{"formula": "CaVO2(PO4)", "sg": "P21/c", "case": "diffusion of interstitial vanadium, ion charge: 2, path: the easiest", "xc": "ML-HSE06 on a learned potential's paths", "migration barrier [eV]": 1.07}
{"formula": "a-SiO2 covered by NbZr", "xc": "ML-r2SCAN", "remark": "a learned potential made the glass; this method failed a lab check", "effective work function [eV]": 3.74}